Surrogate-model predictions

## cubic LaZn (100)/hexagonal Ti$_2$AlC (0001) stack
ML-predicted r2SCAN+rVV10 results
work of separation: 3.35 J/m²

## Pm-3m SrTiO3(100) on P4/nmm CaHBr(001)
ML-predicted r2SCAN+rVV10 results
work of separation: 0.4 J/m²

## trigonal Sc$_2$C (01$\bar{1}$1)/hexagonal ZrNi$_3$ (0001) stack
ML-predicted r2SCAN+rVV10 results
work of separation: 2.94 J/m²

## hexagonal MgB$_2$ (10$\bar{1}$1)/tetragonal Pt$_3$Ge (211) stack
ML-predicted r2SCAN+rVV10 results
work of separation: 2.97 J/m²

## I41md NbP(101) on F-43m GaAs(110)
ML-predicted r2SCAN+rVV10 results
remark: this method failed a lab check: work of separation
work of separation: 1.45 J/m²

## cubic ZrIr$_3$ (111)/pyroxene-type BiGaO$_3$ (010) stack
ML-predicted r2SCAN+rVV10 results
remark: this method failed a lab check: work of separation
work of separation: 1.18 J/m²

## P4/mmm NbRu(101) on Pm-3m MgAg(100)
ML-predicted r2SCAN+rVV10 results
work of separation: 2.66 J/m²

## tetragonal Ba$_3$TiS$_5$ (001)/cubic ScF$_3$ (100) stack
ML-predicted r2SCAN+rVV10 results
work of separation: 1.05 J/m²

## Cmce CoGe2(110) on P63/mmc Ta4AlC3(0001)
ML-predicted r2SCAN+rVV10 results
work of separation: 4.42 J/m²

## Fd-3m CoCr2O4(110) on Fm-3m Li2S(110)
ML-predicted r2SCAN+rVV10 results
work of separation: 1.52 J/m²

## cubic PbTe (100)/rhombohedral BaTiF$_6$ (10$\bar{1}$0) stack
ML-predicted r2SCAN+rVV10 results
work of separation: 0.2 J/m²

## rhombohedral LiPb (01$\bar{1}$2)/orthorhombic BaMgF$_4$ (010) stack
ML-predicted r2SCAN+rVV10 results
remark: this method failed a lab check: work of separation
work of separation: 0.46 J/m²